| formula | symmetry | system | functional | remark | transition level ε(1-/0) measured from the VBM [eV] |
|---|---|---|---|---|---|
| Ge2SeS | Pmc21 | N on S's site | ML-r2SCAN+rVV10 with HSE06 band edges | further charges may be stable | 0.23 |
| Ba3BO3P | P63/mmc | Si_B defect | ML-r2SCAN with HSE06 band edges | further charges may be stable | 1.11 |
| KNaLiP7 | Pbca | P on K's site | ML-r2SCAN with HSE06 band edges | further charges may be stable | 1.92 |
| Al2SiTe | I-42d | B_Si defect | ML-r2SCAN+rVV10 with HSE06 band edges | further charges may be stable | 0.02 |
| magnesium telluride (MgTe) | P63mc | Nb_Te defect | ML-r2SCAN+rVV10 with HSE06 band edges | further charges may be stable | 1.83 |
| cesium erbium cadmium telluride (CsErCdTe3) | Cmcm | Co_Cd defect | ML-HSE06 | further charges may be stable; 4f levels left out | 1.26 |
| Rb2PtCl6 | Fm-3m | Ni on Pt's site | ML-HSE06 | further charges may be stable | 1.67 |
| CuBSe2 | I-42d | Mg_Cu defect | ML-r2SCAN with HSE06 band edges | further charges may be stable | 2.15 |
| LiAuF4 | C2/c | S on F's site | ML-HSE06 | further charges may be stable | 3.29 |
| magnesium hafnium oxide (MgHf2O5) | Cmcm | N_O defect | ML-r2SCAN with HSE06 band edges | further charges may be stable | 2.15 |
| InSrSbSe | R3m | Sb_Se defect | ML-HSE06 | further charges may be stable | 0.02 |
| ZnCdSiSe4 | P222 | Si_Cd defect | ML-r2SCAN with HSE06 band edges | further charges may be stable | 2.44 |